ML-r²SCAN gives potassium scandium titanium sulfide (K3Sc3TiS8) (R-3m) a r2SCAN electronic dielectric constant of 5.84. an ML model of a learned potential gives melt-quenched amorphous Ge27.6Y8.7O54.8N8.9 a mass density of 4.16 g/cm3. ML-r²SCAN gives largely disordered BeZn on amorphous HfSiO4 (remark: a learned potential made the glass) an unrelaxed work of adhesion of 1.66 J m⁻². ML-r²SCAN predicts that amorphous Nb61Ba26Si13 oxide (remark: a learned potential made the glass) has a dielectric constant κ (static) of 16.4. ML-r2SCAN+U predicts that lead vanadium oxide (Pb2V3O9) (Cc) has a formation energy of -2.18 eV per atom. ML-r²SCAN gives Sr2GeO4 (Fd-3m) a low-frequency dielectric constant of 11.8. ML-r2SCAN+rVV10 gives LiPb(11-20) on Mg(0001), coincidence cell 2 (remark: this method failed a lab check) an ideal work of separation (W_sep) of 0.99 J m⁻². ML-r2SCAN+rVV10 gives the (110) surface plane of La3AsO (Pm-3m) an electron work function of 2.74 eV. ML-r2SCAN+rVV10 gives the AlBr3 homobilayer (remark: this method failed a lab check) a work of adhesion (W_ad) of 0.166 J m⁻². ML-r2SCAN+rVV10 gives BaPd2Sn2 intermetallic (I4/mmm) an estimated band gap of 0.00 eV. ML-r2SCAN with HSE06's shift gives melt-quenched amorphous silicon-arsenic-selenium (39 at.% Si, 7 at.% As and 54 at.% Se) (remark: a learned potential made the glass; this method failed a lab check) an estimated optical band gap (Tauc) of 2.22 eV. ML-r²SCAN gives Sc5Ag4Au intermetallic (P4/mmm) a modulus of rigidity (G) of 36.4 GPa.